Estimates, from a fitted model

Columns: ML-estimated electronic dielectric constant; ML-estimated bandgap [eV]; ML-estimated mean atomic volume [Å³]; ML-estimated Debye temperature θ_D [K]; ML-estimated thermal conductivity [W/(m K)]
TbAuO3 is 5.1, 2.3, 13.6, 322, 4.0
TbGaO3 is 3.93, 5.0, 11.3, 511, 5.7
Al0.12Ga0.38In0.5P0.8As0.2 is 9.2, 1.9, 23, 338, 5.7
Zn0.02Cd0.98As2 is 11.3, 1.0, 25, 214, 2.0
Sn2Bi2Te4Se is 33.9, 0.32, 32, 161, 0.49
phosphorus pentachloride is 3.29, 3.7, 28, 160, 1.2
selenium tetrafluoride is 2.45, 5.9, 15.7, 184, 1.3
Cs2BiAuCl8 is 3.37, 2.0, 31, 119, 0.44
BaTi0.47Mn0.53O3 is 5.5, 2.3, 13.1, 455, 2.6
SiV4S8 is 11.3, 0.47, 17.2, 399, 2.2
CdBr (F-43m) is 4.51, 2.7, 30, 132, 1.2
antimony phosphide is 23.7, 0.8, 24, 253, 9
SrMgV2O7 is 3.57, 2.9, 13.2, 425, 2.1
Ca2As2Pb6S4O23 is 3.66, 4.1, 14.3, 281, 1.0
beryllium phosphide is 8.2, 1.6, 12.8, 751, 20
ScAgSe2 is 8.9, 1.3, 22, 216, 1.1